Estimates, from a fitted model

# ML-estimated band gap energy [eV]; ML-estimated Debye temperature [kelvins]; ML-estimated static dielectric constant; ML-estimated total thermal conductivity [W/(m K)]; ML-estimated bulk modulus [GPa]
K9Bi13Se24: 0.8, 180, 48.7, 0.77, 33.9
RbNi3O8 (C2/m, No. 12): 0.80, 340, 9.2, 4.50, 69
NaH6SO6F: 7.5, 360, 5.2, 0.99, 24.8
AgRh0.25Ga0.75O2: 2.1, 350, 11.2, 4.11, 166
Pd0.05Ge0.95O2: 3.8, 520, 10.6, 19.1, 114
Sm3Sb0.9P0.1O3 (C2/m, No. 12): 1.0, 290, 23.7, 1.54, 96
K1.8Rb0.2PdCl4: 1.9, 190, 5.1, 1.24, 14.6
RhS0.384O1.536: 1.2, 410, 13.8, 10.3, 198